Machine-learning estimates, not calculations

We ran surrogate r2SCAN+rVV10 on SrMnO3(110) (Pm-3m) with an AlN(0001)A (P6_3mc) overlayer and found that its W_sep is 3.27 J m⁻². When Ti(10-11) (P6_3/mmc) with a Zr5Al3C(10-10) (P6_3/mcm) overlayer is calculated with surrogate r2SCAN+rVV10, the W_sep is 3.76 J m⁻².